* trigonal Bi4GeTe7 in #164, V_Te[0] defect, Te-rich: ML-r2SCAN+rVV10 ΔE_f 1.7 eV
* tetragonal Ni2O4Sn in #95, V_O[0] defect, O-rich: ML-DFT (r2SCAN) ΔE_f 4.0 eV